{"compound": "Ac3MnSi5", "space_group": "P-62m", "system": "neutral Mn vacancy, Mn-rich", "method": "ML-r2SCAN", "E_form [eV]": 0.49}
{"compound": "InAs0.1875P0.75Sb0.0625/In0.25Ga0.75As0.625Sb0.375 heterostructure, coherently strained to (001)-oriented InAs", "method": "ML-HSE06 + spin-orbit coupling", "remark": "this method failed a lab check", "CBO (second layer − the first layer) [eV]": -0.03}
{"compound": "NbH2 on AlGaN2(10-10)", "method": "ML-r²SCAN with HSE06 band edges", "remark": "this method failed a lab check", "ΦBn [eV]": 1.69}
{"compound": "Ta6ZrPd", "space_group": "Cmmm, no. 65", "method": "ML-r2SCAN", "predicted bandgap energy [eV]": 0.00}
{"compound": "K2CdThS4", "space_group": "P2/m, no. 10", "method": "ML-r2SCAN", "average lattice thermal conductivity κL at 300 K without isotope scattering (Boltzmann transport equation, r2SCAN) [W/(m·K)]": 1.57}
{"compound": "AgPS", "space_group": "Pnma, no. 62", "system": "interstitial H", "method": "an ML model of the study of a defect (r²SCAN, against HSE06's band edges)", "remark": "further charges may be stable", "mid-gap defect formation energy in the most favourable chemical-potential limit [eV]": 1.45}
{"compound": "BaGe on AlN(0001)", "method": "ML-r2SCAN", "γ_int [J m-2]": 1.80}
{"compound": "LaCo3Si2Ge2", "space_group": "Fmmm, no. 69", "method": "ML-r2SCAN", "E_f [eV atom⁻¹]": -0.44}
{"compound": "MgTe", "space_group": "P63/mmc, no. 194", "system": "interstitial Li", "method": "ML-r²SCAN+rVV10 with HSE06 band edges", "remark": "further charges may be stable", "ε(1+/0) − Ev [eV]": 1.50}
{"compound": "Li10Cd3Zn7N10", "space_group": "Pmn21", "system": "(010) surface", "method": "ML-r2SCAN", "ionization potential (IP) [eV]": 3.87}
{"compound": "SrTiO3/LaAl0.5In0.5O3 on NaTa0.75Sb0.25O3(001)", "method": "an ML model of a dielectric-dependent hybrid + spin-orbit coupling", "remark": "this method failed a lab check", "VBO (first layer − the second layer) [eV]": 0.38}
{"compound": "La3Rh2Ge4", "space_group": "C2/m, no. 12", "method": "ML-r2SCAN", "plasma energy ħω_p [eV]": 2.72}